(Ag,Sr)Ox-inserted amorphous SiO2/HfO2 (inserted cations: 75% Ag, 25% Sr) was studied in ML-r²SCAN (remark: a learned potential made the glass; this method failed a lab check; the HfO2 is largely crystalline), where its threshold voltage shift ΔVth equals -1.06 V.